Co3Ni4B8Pt9 in Pm was studied in ML-DFT (r2SCAN), where its resistivity ρ at 300 K equals 30.2 μΩ·cm.

MnPd7Ge2 in I4/mmm was studied in ML-DFT (PBEsol), where its resistivity ρ at 300 K equals 12.4 μΩ·cm.

HfIrCu in Cmcm was studied in ML-DFT (r2SCAN), where its resistivity ρ at 300 K equals 22.9 μΩ·cm.

Y4Sc8Bi4C3Se2 in C2/m was studied in ML-DFT (PBEsol), where its resistivity ρ at 300 K equals 79 μΩ·cm.